RbY3Se2 (Immm)
functional: ML-r²SCAN+rVV10
formation energy from the elements: -1.2 eV atom⁻¹

NaMo6Br13 (P-1)
functional: ML-r²SCAN+U+rVV10
formation energy from the elements: -0.8 eV atom⁻¹